Neither calculated nor measured, every value below is a machine-learned model's estimate of what the named method would find. Some random noise has been added.

Property: Eb (positive = bound) for neutral pair from neutral constituents; system: interstitial Cr next to interstitial W in wurtzite BeO (P63mc); ML-estimated HSE06 value: 1.5 eV.
Here the interfacial dopant segregation energy for hafnium at an interstitial site at the interface of Si(110) with an overlayer of Hf (remark: an idealized interface) is given by ML-estimated r2SCAN as -3.1 eV.
For the Au(001)/VN(110) interface after the addition of an amount of boron equivalent to 0.83 ML (remark: this method has passed no lab check, and failed one on pairs that react), the ML-estimated r2SCAN+rVV10 relaxed interfacial work of separation is 2.8 J/m².
The interfacial segregation energy (energy at the preferred interface site, taking the semiconductor interior as zero) obtained with ML-estimated r2SCAN for the tellurium-on-Si substitution at the junction of V and SiGe(110) (remark: an idealized interface) is about -1.8 eV.
Note on Ag on Si's site next to interstitial Nb in zinc-blende SiGe (F-43m, an ordered alloy): binding energy of the complex (isolated defects minus complex) for neutral pair from neutral constituents with ML-estimated HSE06 is 2.02 eV.
When ruthenium at an interstitial site held at a dopant-vacancy complex of composition Zn3V in Ge (remark: all defects neutral) is treated with ML-estimated HSE06, the incremental interstitial binding energy is 2.0 eV.
For F on O's site next to interstitial Ru in monoclinic ZrO2 (P21/c), the ML-estimated HSE06 binding energy of the complex (neutral pair from neutral constituents, isolated defects minus complex) is -0.04 eV.
Result for the NiAl(110)/rock salt-type TaN(110) junction incorporating 3.7e14 atoms/cm² of chlorine (remark: this method has passed no lab check, and failed one on pairs that react), ML-estimated r2SCAN+rVV10 level, relaxed adhesion energy (work per area to split the interface, minimized over which surface keeps the impurity): 0.29 J/m².
According to ML-estimated r2SCAN+rVV10, the separation energy per unit area (after relaxation, impurity kept on the side that minimizes the energy) for In(101) on TaN-ended Ta₂N(11-21) with boron at a dose of 9.8e14 cm^-2 where the two meet (remark: this method has passed no lab check, and failed one on pairs that react) equals about 2.2 J/m².
Within the ML-estimated r2SCAN+rVV10 approximation, the relaxed separation energy per unit area for Sr-ended SrZrO₃(101) covered first with 10.4 atoms of chromium per square nanometre and then with Mo(110) (remark: this method failed a lab check: a work of adhesion's change between two substrates) takes the value 2.1 J/m².
The binding energy (separated minus paired, all defects neutral) that ML-estimated HSE06 assigns to the nearest-neighbour pair of beryllium at a site normally held by Te and manganese on the Te sublattice in monolayer MoTe₂ is 1.1 eV.
With ML-estimated HSE06, the E_bind for neutral defects (positive if bound) for a complex of Pt substituting for Zr and a Zn interstitial defect (Pt_Zr–Zn_i) in zircon-type O4SiZr is 6.6 eV.
The binding energy for neutral pair from neutral constituents (positive if bound) that ML-estimated HSE06 assigns to Hf on Ge's site next to interstitial Pt in zinc-blende SiGe (F-43m, an ordered alloy) is 2.8 eV.
For the work of separation (relaxed, with the impurity staying on whichever surface gives the lower energy) for the Bi(0001)/Ta-ended Ta₂AlC(0001) boundary decorated with chlorine at 1.14 monolayer coverage (remark: this method has passed no lab check, and failed one on pairs that react), the ML-estimated r2SCAN+rVV10 value is 0.40 J/m².
Result for a single N4V defect in diamond cubic Si (Fd-3m) after capturing aluminum at an interstitial site, ML-estimated HSE06 level, capture energy (drop in energy on adding one neutral interstitial to the neutral cluster): 1.5 eV.
